Estimates for ideal, clean interfaces

formula	method	remark	result
Fm-3m Pt(100) on Cmc21 HfGeTe4(010)	estimated r2SCAN+rVV10	this method failed a lab check: work of separation	work of interfacial separation 1.44 J/m^2
rhombohedral ZnSnF6(01-12) covered by C15 YPt2(110)	estimated r2SCAN+rVV10	this method failed a lab check: work of separation	work of interfacial separation 2.73 J/m^2
Cu(111)/RuO2(101)	estimated r2SCAN+rVV10	this method has passed no lab check, and failed one on pairs that react	work of separation (WoS) 1.95 J/m^2
rhombohedral Ca2AsI(10-14) covered by stannite Cu2CdGeTe4(110)	estimated r2SCAN+rVV10	-	work of interfacial separation 0.66 J/m^2
cubic BaF2(111) covered by rhombohedral Bi(01-15)	estimated r2SCAN+rVV10	this method failed a lab check: work of separation	work of interfacial separation 0.21 J/m^2
Pm-3m ZrIr3(111) on I4/mcm Mo5Si3(101)	estimated r2SCAN+rVV10	-	work of interfacial separation 4.94 J/m^2
fcc Pd(111) covered by hexagonal AuSn(0001)	estimated r2SCAN+rVV10	-	work of interfacial separation 2.98 J/m^2
P21/m Pt6Si5(001) on R-3m PdCoO2(01-12)	estimated r2SCAN+rVV10	-	work of interfacial separation 2.81 J/m^2
hexagonal Zr5Si3(10-10) covered by cubic ZrIr3(110)	estimated r2SCAN+rVV10	-	work of interfacial separation 5.92 J/m^2
tetragonal Ba2Nb5O9(001) covered by cubic V3Ge(100)	estimated r2SCAN+rVV10	-	work of interfacial separation 2.09 J/m^2
Pm-3m YPt3(100) on P-3m1 SrZn2As2(10-11)	estimated r2SCAN+rVV10	this method failed a lab check: work of separation	work of interfacial separation 1.97 J/m^2
monoclinic Ta2O5(110) covered by cubic TaIr3(100)	estimated r2SCAN+rVV10	this method failed a lab check: work of separation	work of interfacial separation 2.25 J/m^2
Fm-3m PbTe(110) on I-42d CuInS2(110)	estimated r2SCAN+rVV10	-	work of interfacial separation 0.6 J/m^2
fcc Al(110) covered by AlB2-type YSi2(10-10)	estimated r2SCAN+rVV10	-	work of interfacial separation 1.75 J/m^2
hexagonal Nb2GaC(0001) covered by TaN(10-11) (P-6m2)	estimated r2SCAN+rVV10	-	work of interfacial separation 4.84 J/m^2
fcc Ac(111) covered by cubic MgAg(111)	estimated r2SCAN+rVV10	-	work of interfacial separation 1.95 J/m^2
cubic CsPbBr3(100) covered by orthorhombic Sr2Nb2O7(010)	estimated r2SCAN+rVV10	-	work of interfacial separation 0.48 J/m^2
tetragonal CuMnAs(100) covered by TiSi2(010) (Cmcm)	estimated r2SCAN+rVV10	-	work of interfacial separation 2.55 J/m^2
orthorhombic Ru4Si3(001) covered by cubic ZrMo2(100)	estimated r2SCAN+rVV10	-	work of interfacial separation 4.4 J/m^2
hexagonal ZnS(10-10) [4H polytype] covered by hexagonal LaCu2(10-10)	estimated r2SCAN+rVV10	this method failed a lab check: work of separation	work of interfacial separation 1.64 J/m^2
rhombohedral Ni3C(10-14) covered by rock-salt NdTe(100)	estimated r2SCAN+rVV10	-	work of interfacial separation 2.54 J/m^2
Ir(111)/HfGeO4(001)	estimated r2SCAN+rVV10	this method failed a lab check: a work of adhesion's change between two substrates	work of separation (WoS) 1.08 J/m^2
tetragonal HgI2(001) covered by hexagonal AuSn(0001)	estimated r2SCAN+rVV10	this method failed a lab check: work of separation	work of interfacial separation 0.61 J/m^2
perovskite PrScO3(100) covered by β-ZrMo2O8(001)	estimated r2SCAN+rVV10	-	work of interfacial separation 1.49 J/m^2